# Properties predicted by machine learning for possibly hypothetical materials (not first-principles results)

ML-r2SCAN meta-GGA run on Y5Zr3Ni4Ru2 (C2/m) finished: Young's modulus = 86 GPa
ML-r2SCAN meta-GGA run on Yb₃P₂H₉Rh₆ (Cmm2) finished: Young's modulus = 142 GPa
ML-r2SCAN meta-GGA run on Ca3Pt7Ga2 (R-3m) finished: Young's modulus = 161 GPa
ML-r2SCAN meta-GGA run on W₅AsB₂ (I4/mcm) finished: Young's modulus = 331 GPa